Surrogate-model predictions

{"compound": "β-Si3N4", "system": "S on N's site next to a vacancy of Si", "method": "ML-estimated HSE06", "stabilization energy of the pair in S_N(+1) + v_Si(0) + h⁺ → S_N–v_Si(+2) [eV]": 3.64}
{"compound": "zinc sulphide", "space_group": "F-43m, cubic", "system": "vanadium interstitial migration, zinc-blende, q=+1", "method": "ML-estimated r2SCAN", "migration barrier [eV]": 0.96}
{"compound": "zinc-blende InP", "system": "Ag on In's site next to interstitial F", "method": "ML-estimated HSE06", "binding energy with pair and constituents neutral [eV]": 0.81}
{"compound": "wurtzite GaN", "space_group": "P63mc", "system": "F interstitial paired with an extra, interstitial Fe atom", "method": "ML-predicted HSE06", "energy gain upon F_i(-1) + Fe_i(+2) → F_i–Fe_i(+1) [eV]": 1.59}
{"compound": "2H-MoS2", "space_group": "P63/mmc", "system": "vacancy on the S site beside Sn substituting for Mo", "method": "ML-HSE06", "remark": "shallow levels aren't counted", "0/-1 thermodynamic level (from VBM) [eV]": 0.14}
{"compound": "4H-SiC", "system": "Ti on Si's site next to W on Si's site", "method": "ML-HSE06", "binding energy (positive if they attract) (between neutral defects) [eV]": 0.24}
{"compound": "rutile GeO2", "system": "F on O's site next to Na on Ge's site", "method": "estimated HSE06", "complex binding energy, F_O(+1) + Na_Ge(0) → F_O–Na_Ge(+1) [eV]": 1.19}
{"compound": "baddeleyite (ZrO2)", "system": "Te_O-Y_Zr pair", "method": "ML-HSE06", "energy released by the reaction Te_O(-1) + Y_Zr(-1) → Te_O–Y_Zr(-2) [eV]": 0.25}
{"compound": "monoclinic HfO2", "system": "S on O's site next to interstitial K", "method": "ML-HSE06", "remark": "shallow levels aren't counted", "location of ε(+1/0) above the valence band edge [eV]": 5.34}
{"compound": "zinc-blende GaAs", "space_group": "F-43m", "system": "Ti on the Ga site beside Cu at a Ga site", "method": "ML-HSE06", "remark": "shallow levels aren't counted", "thermodynamic 0/-1 level above the valence band [eV]": 0.22}
{"compound": "beta-Ga2O3", "space_group": "C2/m", "system": "F_O substitution next to interstitial Cu", "method": "estimated HSE06", "defect-pair binding energy for F_O(+1) + Cu_i(+2) → F_O–Cu_i(+3) [eV]": -0.77}
{"compound": "NiSi", "space_group": "Pnma", "system": "Pt hopping via vacancies, orthorhombic, on Si's site, paired with a vacancy of Si", "method": "estimated r2SCAN", "migration enthalpy [eV]": 1.99}
{"compound": "GaSb", "system": "Pt_i(+2), zinc-blende", "method": "surrogate r2SCAN", "diffusion barrier [eV]": 0.78}
{"compound": "α-quartz SiO2", "system": "P_O-Zr_Si pair", "method": "ML-HSE06", "remark": "shallow levels aren't counted", "transition level above valence band (+3/+2) [eV]": 1.16}
{"compound": "Al2O3", "system": "Ta_int in the +3 charge state, θ-phase", "method": "surrogate r2SCAN", "rate-limiting migration barrier [eV]": 2}
{"compound": "In0.5Ga0.5As, with In and Ga in alternate (001) planes (the real alloy is mostly random)", "system": "F-on-As substitution with the Ca-on-Ga substitution as its nearest neighbour", "method": "ML-estimated HSE06", "binding energy with pair and constituents neutral [eV]": 2.09}
{"compound": "crystalline InGaZnO4, with Ga and Zn ordered in rows", "system": "nearest-neighbor pair of Ta replacing a Zn atom and P substituting for O", "method": "ML-predicted HSE06", "Fermi-level-dependent binding energy at mid-gap [eV]": 0.55}
{"compound": "alpha-tin(II) oxide", "space_group": "P4/nmm", "system": "interstitial vanadium paired with Ba incorporated on the Sn sublattice", "method": "surrogate HSE", "remark": "shallow levels aren't counted", "transition level above valence band (+2/+1) [eV]": 0.49}
{"compound": "HfZrO4", "space_group": "Pc", "system": "Te_O-V_O pair, an ordered alloy", "method": "estimated HSE06", "binding energy of the complex formed via Te_O(-2) + v_O(-2) → Te_O–v_O(-4) [eV]": 1.06}
{"compound": "bixbyite In2O3", "system": "+1 state of interstitial Sb", "method": "ML-predicted HSE06", "energy barrier for diffusion (excluding formation) [eV]": 0.99}
{"compound": "cubic diamond (C)", "system": "Y on the C sublattice adjacent to an interstitial Li atom", "method": "ML-estimated HSE06", "complex binding energy for total charge +1 [eV]": 2.29}
{"compound": "diamond cubic Si", "space_group": "Fd-3m", "system": "Ag occupying one Si site and interstitial Co on neighbouring sites", "method": "surrogate HSE06", "binding energy in the neutral charge state [eV]": 1.4}
{"compound": "ZnTe", "space_group": "F-43m", "system": "complex of one Mg atom in place of a host Zn atom and interstitial N at nearest-neighbour separation", "method": "surrogate HSE06", "binding energy of the neutral pair [eV]": 0.28}
{"compound": "orthorhombic Si2N2O", "system": "C on the N site next to a Zr_Si substitution", "method": "ML-predicted HSE06", "remark": "shallow levels aren't counted", "E(0/-1) − E_VBM [eV]": 2.5}